Surrogate-model predictions

ScGe(010) [Cmcm]/TaN(100) [Fm-3m] junction by ML-estimated r²SCAN+rVV10 => W_sep 1.76 J m⁻²
interface between Rh(001) and AlPO4(10−12) by ML-estimated r²SCAN+rVV10 (remark: this method failed a lab check: a work of adhesion's change between two substrates) => W_sep 0.98 J m⁻²
Be(10-10) [P6_3/mmc]/Ta2C(01-11) [P-3m1] junction by ML-estimated r²SCAN+rVV10 => W_sep 3.83 J m⁻²
InBi(001) [P4/nmm]/PbTiO3(100) [Pm-3m] junction by ML-estimated r²SCAN+rVV10 (remark: this method failed a lab check: work of separation) => W_sep 0.43 J m⁻²
Fm-3m Pd(110) on Pnma Ni2Ge(100) by ML-estimated r²SCAN+rVV10 => W_sep 3.97 J m⁻²
CoSn(20-21) [P6/mmm]/TbZn(100) [Pm-3m] junction by ML-estimated r²SCAN+rVV10 => W_sep 2.91 J m⁻²
Pt2Ge(11-21) [P-62m]/MgNb2O6(100) [Pbcn] junction by ML-estimated r²SCAN+rVV10 (remark: this method failed a lab check: work of separation) => W_sep 1.15 J m⁻²
Fm-3m Rh(100) on C2/c SnNb2O6(001) by ML-estimated r²SCAN+rVV10 (remark: this method failed a lab check: work of separation) => W_sep 1.6 J m⁻²
Pm(0001) [P6_3/mmc]/YZn(110) [Pm-3m] junction by ML-estimated r²SCAN+rVV10 => W_sep 2.14 J m⁻²
Im-3m Fe(110) on Pbam Ru5Si3(110) by ML-estimated r²SCAN+rVV10 => W_sep 4.89 J m⁻²
Cmc21 ZrGeTe4(010) on P4/nmm SnO(001) by ML-estimated r²SCAN+rVV10 => W_sep 0.25 J m⁻²
HgPo(100) [Fm-3m]/Cu3Ge(001) [Pmmn] junction by ML-estimated r²SCAN+rVV10 => W_sep 1.32 J m⁻²
R-3 NiTiO3(0001) on F-43m ZnS(111)B by ML-estimated r²SCAN+rVV10 => W_sep 1.57 J m⁻²
PdGe(011) [Pnma]/WC(10-11) [P-6m2] junction by ML-estimated r²SCAN+rVV10 => W_sep 2.94 J m⁻²
P63/mmc Mg(0001) on P4/mmm CoPt(101) by ML-estimated r²SCAN+rVV10 => W_sep 3.03 J m⁻²
LaNbO4(110) [C2/c]/SrMg2N2(10-11) [P-3m1] junction by ML-estimated r²SCAN+rVV10 => W_sep 1.06 J m⁻²
P63/mmc Ta3AlC2(0001) on P2/c InTaO4(110) by ML-estimated r²SCAN+rVV10 (remark: this method failed a lab check: work of separation) => W_sep 2.67 J m⁻²
V3S(110) [I-42m]/RbHgF3(100) [Pm-3m] junction by ML-estimated r²SCAN+rVV10 (remark: this method failed a lab check: work of separation) => W_sep 3.75 J m⁻²
Pnma Ni3B(010) on P-421m BaTe3(100) by ML-estimated r²SCAN+rVV10 (remark: this method failed a lab check: work of separation) => W_sep 2.72 J m⁻²
Mo2N(001) [I4_1/amd]/Hf2Si(101) [I4/mcm] junction by ML-estimated r²SCAN+rVV10 => W_sep 3.52 J m⁻²
WN(0001) [P-6m2]/Ba3As2O8(0001) [R-3m] junction by ML-estimated r²SCAN+rVV10 (remark: this method failed a lab check: work of separation) => W_sep 0.82 J m⁻²
P6/mmm TaB2(10-12) on Fm-3m YH2(111) by ML-estimated r²SCAN+rVV10 => W_sep 2.45 J m⁻²
PdCu3(110) [Pm-3m]/HgPo(110) [Fm-3m] junction by ML-estimated r²SCAN+rVV10 => W_sep 2.33 J m⁻²
I4/mmm In(101) on F-43m BeS(111)A by ML-estimated r²SCAN+rVV10 (remark: this method failed a lab check: work of separation) => W_sep 0.66 J m⁻²